Surrogate-model predictions

Compound, Method, Remark, Work of separation per unit area [J m⁻²]
tetragonal Mo5Si3 (110) grown on hexagonal Pt2Ge (10-10), surrogate r²SCAN+rVV10, -, 4.03
rock-salt NdSb (100) grown on orthorhombic K2Se3 (110), surrogate r²SCAN+rVV10, this method failed a lab check: work of separation, 0.59
cubic VH2 (110) grown on hexagonal Nb3S4 (10-10), surrogate r²SCAN+rVV10, -, 1.8
I4/mcm CoSn2(100) on I4/mmm TiH2(112), surrogate r²SCAN+rVV10, -, 1.55
R-3m SmSI(0001) on Pnma MoO3(100), surrogate r²SCAN+rVV10, -, 0.11
fcc Th (111) grown on monoclinic Pt3Si (110), surrogate r²SCAN+rVV10, -, 4.1
orthorhombic VB (010) grown on orthorhombic SiS2 (110), surrogate r²SCAN+rVV10, this method failed a lab check: work of separation, 1.91
orthorhombic Mo2C (010) grown on trigonal CaCd2Sb2 (0001), surrogate r²SCAN+rVV10, this method failed a lab check: work of separation, 2